Estimated by a model fitted to DFT

{"formula": "monoclinic hafnium oxide", "case": "Ta–Nb complex (Ta_Hf–Nb_Hf)", "xc": "estimated HSE06 hybrid DFT", "binding energy (positive if they attract) (between neutral defects) [eV]": 0.37}
{"formula": "wurtzite gallium nitride", "case": "N–Cl complex (N_i–Cl_N)", "xc": "ML-estimated HSE06 hybrid DFT", "binding energy (positive if they attract) (between neutral defects) [eV]": 1.92}
{"formula": "beta-gallium oxide", "case": "Ta–Ge complex (Ta_Ga–Ge_Ga)", "xc": "ML-estimated HSE06 hybrid DFT", "binding energy (positive if they attract) (Ge_Ga(+1) + Ta_Ga(+2) → Ge_Ga–Ta_Ga(+3)) [eV]": -0.62}
{"formula": "tetragonal rutile tin dioxide", "case": "P–Ca complex (P_Sn–Ca_Sn)", "xc": "ML-predicted HSE06 hybrid DFT", "binding energy (positive if they attract) (Ca_Sn(0) + P_Sn(+1) → Ca_Sn–P_Sn(+1)) [eV]": 1.13}
{"formula": "zinc-blende ZnSe", "sg": "F-43m", "case": "N on Se's site next to Na on Zn's site", "xc": "estimated HSE06 hybrid DFT", "binding energy (positive if they attract) (between neutral defects) [eV]": 0.2}
{"formula": "α-alumina", "sg": "R-3c", "case": "Cu–Si complex (Cu_i–Si_O)", "xc": "surrogate HSE06 hybrid DFT", "binding energy (positive if they attract) (Si_O(-1) + Cu_i(+1) → Si_O–Cu_i(0)) [eV]": 1.71}
{"formula": "rutile titanium dioxide", "sg": "P4_2/mnm", "case": "titanium divacancy (V_Ti–V_Ti)", "xc": "ML-predicted HSE06 hybrid DFT", "binding energy (positive if they attract) (between neutral defects) [eV]": 0.62}
{"formula": "alpha-quartz germanium dioxide", "case": "Mn–Na complex (Mn_i–Na_Ge)", "xc": "estimated HSE06 hybrid DFT", "binding energy (positive if they attract) (Na_Ge(-1) + Mn_i(+2) → Na_Ge–Mn_i(+1)) [eV]": 3.38}
{"formula": "diamond cubic silicon", "sg": "Fd-3m", "case": "Pt–Pd complex (Pt_Si–Pd_Si)", "xc": "ML-HSE06 hybrid DFT", "binding energy (positive if they attract) (between neutral defects) [eV]": 1.22}
{"formula": "beta-Si3N4", "sg": "P63/m", "case": "Be on Si's site next to Ga on N's site", "xc": "ML-predicted HSE06 hybrid DFT", "binding energy (positive if they attract) (Be_Si(0) + Ga_N(+4) → Be_Si–Ga_N(+4)) [eV]": 5.76}
{"formula": "β-silicon carbide", "case": "Sn–O complex (Sn_C–O_C)", "xc": "surrogate HSE06 hybrid DFT", "binding energy (positive if they attract) (Fermi level at the valence band's top) [eV]": -0.36}
{"formula": "B4 zinc oxide", "case": "Mg–In complex (Mg_Zn–In_Zn)", "xc": "estimated HSE06 hybrid DFT", "binding energy (positive if they attract) (between neutral defects) [eV]": -0.01}
{"formula": "zinc-blende gallium arsenide", "case": "Ge–As complex (Ge_Ga–As_Ga)", "xc": "ML-HSE06 hybrid DFT", "binding energy (positive if they attract) (between neutral defects) [eV]": 0.08}
{"formula": "tetragonal strontium titanate", "sg": "I4/mcm", "case": "F–W complex (F_i–W_Ti)", "xc": "surrogate HSE06 hybrid DFT", "binding energy (positive if they attract) (W_Ti(+2) + F_i(-1) → W_Ti–F_i(+1)) [eV]": 0.05}
{"formula": "bixbyite In2O3", "sg": "Ia-3", "case": "F on O's site next to interstitial Mn", "xc": "surrogate HSE06 hybrid DFT", "binding energy (positive if they attract) (Fermi level at the host's own trapped hole's level) [eV]": -1.66}
{"formula": "alpha-quartz silica", "sg": "P3_221", "case": "Na–Li complex (Na_i–Li_i)", "xc": "surrogate HSE06 hybrid DFT", "binding energy (positive if they attract) (Li_i(-1) + Na_i(+1) → Li_i–Na_i(0)) [eV]": 2.18}
{"formula": "m-zirconia", "case": "O–Lu complex (O_i–Lu_Zr)", "xc": "ML-estimated HSE06 hybrid DFT", "binding energy (positive if they attract) (Lu_Zr(-1) + O_i(0) → Lu_Zr–O_i(-1)) [eV]": 0.25}
{"formula": "ordered Hf0.5Zr0.5O2", "sg": "Pc", "case": "W–K complex (W_Hf–K_Hf), an ordered alloy", "xc": "ML-estimated HSE06 hybrid DFT", "binding energy (positive if they attract) (K_Hf(-3) + W_Hf(-1) → K_Hf–W_Hf(-4)) [eV]": -0.23}
{"formula": "cubic boron arsenide", "sg": "F-43m", "case": "Ca–As complex (Ca_B–As_B)", "xc": "ML-predicted HSE06 hybrid DFT", "binding energy (positive if they attract) (Fermi level at the valence band's top) [eV]": 0.25}
{"formula": "wurtzite AlN", "sg": "P63mc", "case": "interstitial Li next to interstitial N", "xc": "ML-predicted HSE06 hybrid DFT", "binding energy (positive if they attract) (Fermi level at the valence band's top) [eV]": -1.07}
{"formula": "InGaZnO4", "sg": "P2/m", "case": "Sc on Ga's site next to Sr on In's site, an ordered alloy", "xc": "ML-HSE06 hybrid DFT", "binding energy (positive if they attract) (Sc_Ga(0) + Sr_In(0) → Sc_Ga–Sr_In(0)) [eV]": 0}
{"formula": "zinc-blende Si0.5Ge0.5", "sg": "F-43m", "case": "H–Be complex (H_i–Be_i), an ordered alloy", "xc": "surrogate HSE06 hybrid DFT", "binding energy (positive if they attract) (Fermi level at the valence band's top) [eV]": 0.73}
{"formula": "periclase (magnesium oxide)", "case": "Ni–vacancy complex (Ni_i–V_Mg)", "xc": "ML-estimated HSE06 hybrid DFT", "binding energy (positive if they attract) (between neutral defects) [eV]": 7.87}
{"formula": "2H-molybdenum disulfide", "case": "Ni–I complex (Ni_i–I_S)", "xc": "ML-HSE06 hybrid DFT", "binding energy (positive if they attract) (Fermi level at the conduction band's bottom) [eV]": -0.11}
{"formula": "germanium-I", "case": "Zn–Sn complex (Zn_Ge–Sn_Ge)", "xc": "estimated HSE06 hybrid DFT", "binding energy (positive if they attract) (between neutral defects) [eV]": 0.1}
{"formula": "hafnon (hafnium silicate)", "case": "N–Be complex (N_i–Be_i)", "xc": "ML-estimated HSE06 hybrid DFT", "binding energy (positive if they attract) (Be_i(+2) + N_i(+1) → Be_i–N_i(+3)) [eV]": -0.42}